Predictions of a model fitted to DFT for materials that may not exist

Ge₀.₆Y₀.₄OxNy glass (N/(N+O) = 0.07)
functional: ML-r²SCAN
remark: a learned potential made the glass
formation energy per atom: -2.61 eV/atom

bcc molybdenum, dilute Nb impurity
functional: ML-r²SCAN
solution energy referenced to the solute's elemental chemical potential: -0.48 eV

ZnSSe (Se content 56.25%)/In₀.₃₁₂₅Al₀.₆₈₇₅As₀.₅P₀.₅ heterostructure on a (001) GaAs substrate
functional: ML-HSE06 + spin-orbit coupling
remark: this method failed a lab check
band offset VBM(ZnS₀.₄₃₇₅Se₀.₅₆₂₅) − VBM(In₀.₃₁₂₅Al₀.₆₈₇₅As₀.₅P₀.₅): -0.58 eV

V(110) contact to 1L-PbI₂
functional: ML-r²SCAN+rVV10 with HSE06 band edges
remark: this method failed a lab check
n-type Schottky barrier: 1.10 eV

manganese tetrafluoride in Pnma, absolute temperature 300 K
functional: ML-r²SCAN+U
κ_lat without phonon-isotope scattering: 2.52 W m-1 K-1

SrAu₃Bi₃ in P6₃/m
functional: ML-r²SCAN+rVV10
predicted band-gap energy: 0.00 eV

body-centered cubic Nb(100)/double perovskite Ca₃WO₆(001) interface
functional: ML-r²SCAN+rVV10 with HSE06 band edges
remark: this method failed a lab check
n-type Schottky barrier: 0.51 eV

Na2MgF4 in I41/acd
functional: ML-r²SCAN
predicted band-gap energy: 7.33 eV

cubic ScPdSb(100)/cubic Sc₂O₃(100) stack
functional: ML-r²SCAN+rVV10 with HSE06 band edges
band offset VBM(ScPdSb) − VBM(Sc₂O₃): 4.29 eV

Al₀.₆₃Ti₀.₁₉Sc₀.₁₄Si₀.₀₄O₁.₆₁₅ glass
functional: an ML model of a learned potential
density (d): 3.31 g/cm^3

ordered Ga₀.₅Al₀.₅Sb in I4̄2d, Si at the Al position, in the growth limit that most favours this defect
functional: ML-r²SCAN+rVV10 with HSE06 band edges
remark: further charges may be stable
formation energy ΔEf with the Fermi level at the center of the bandgap: 0.86 eV

SrPdGe₂O₇ in P2₁/c, absolute temperature 300 K
functional: ML-r²SCAN
κ_lat without phonon-isotope scattering: 5.3 W m-1 K-1

V₈CrGeAs₂N₄ in P3̄m1, (213̄2) face
functional: ML-BEEF-vdW, on RPBE's structures
ΔE_ads of H* (DFT, BEEF-vdW): -0.43 eV

Al₂GeO₅ in C2/c
functional: ML-r²SCAN+rVV10
predicted band-gap energy: 5.00 eV

film of orthorhombic CdP₂(010) on antiperovskite Ti₃AlC(100)
functional: ML-r²SCAN+rVV10
remark: this method failed a lab check
interface separation energy: 2.03 J/m2

holmium oxyfluoride in P4/nmm
functional: ML-HSE
remark: 4f levels left out
predicted band-gap energy: 6.72 eV

Ti₃MoN₈O₃ in Pm
functional: ML-r²SCAN
resistivity ρ at 300 K: 80 uOhm cm

film of rhombohedral PdCoO₂(0001) on tetragonal BaSrTi₂O₆(110) [perovskite (100)]
functional: ML-r²SCAN+rVV10
remark: this method failed a lab check
interface separation energy: 2.77 J/m2

Sc₃As₂Te in P3̄m1
functional: ML-r²SCAN+rVV10
predicted band-gap energy: 0.00 eV

indium in R3̄m, dilute Cu impurity
functional: ML-r²SCAN+rVV10
solution energy referenced to the solute's elemental chemical potential: 0.91 eV

Ta5Nb2GaCuPt3 in P4/mmm
functional: ML-r²SCAN, quasi-harmonic to first order
mean linear thermal expansion coefficient at 300 K from r2SCAN: 7.4 ppm/°C

GeSn (Sn content 6.25%)/InAlAs (In content 75%) heterostructure on a (001) Al₀.₇₅Ga₀.₂₅As substrate
functional: ML-HSE06 + spin-orbit coupling
remark: this method failed a lab check
band offset CBM(In₀.₇₅Al₀.₂₅As) − CBM(Ge₀.₉₃₇₅Sn₀.₀₆₂₅): -0.13 eV

orthorhombic InS(010)/orthorhombic CsPbBr₃(010) stack
functional: ML-r²SCAN+rVV10 with HSE06 band edges
band offset VBM(InS) − VBM(CsPbBr₃): -0.39 eV

amorphous H55B7N25Fe13 at 2.329 g/cm³
functional: ML-r²SCAN+rVV10
remark: a learned potential made the glass
formation energy per atom: -0.21 eV/atom

Y₆MgTe₈ in Fm3̄m
functional: ML-r²SCAN
resistivity ρ at 300 K: 40.0 uOhm cm

orthorhombic CaCl₂(100)/hexagonal CrSi₂(101̄0) stack
functional: ML-r²SCAN+rVV10 with HSE06 band edges
band offset VBM(CaCl₂) − VBM(CrSi₂): -3.97 eV

LaTaGe in P4/nmm, neutral Ta monovacancy, in the tantalum-rich limit
functional: ML-r²SCAN
formation enthalpy: 2.12 eV

CaTi₄O₈ in P1̄
functional: ML-HSEsol
predicted band-gap energy: 1.68 eV

InAs0.1875P0.8125/In0.1875Al0.8125P on In0.1875Al0.8125P(001)
functional: ML-HSE06 + spin-orbit coupling
remark: this method failed a lab check
band offset VBM(InAs₀.₁₈₇₅P₀.₈₁₂₅) − VBM(In₀.₁₈₇₅Al₀.₈₁₂₅P): 0.85 eV

ordered SrTe₀.₅S₀.₅ in R3̄m
functional: ML-HSE
high-frequency dielectric constant: 4.83

Be2Sb3I in C2/c
functional: ML-r²SCAN+rVV10
ΔEf: -0.13 eV/atom

Al₂Te₄O₁₁ in P2₁/c
functional: ML-r²SCAN
high-frequency dielectric constant: 4.10